At the ML-r2SCAN meta-GGA level, ScV2Ni3Ag2W6 (P-6) shows a modulus of rigidity (G) of 80 GPa.
At the ML-DFT (PBEsol) level, Li9Zr2V3Si2O20 (Cmcm, #63) shows a modulus of rigidity (G) of 48.8 GPa.
At the ML-r2SCAN meta-GGA level, Sc2Ni6C (Pm) shows a modulus of rigidity (G) of 59 GPa.
According to ML-r2SCAN meta-GGA, Ti15SnGe16 (Cm, #8) has a modulus of rigidity (G) of 65 GPa.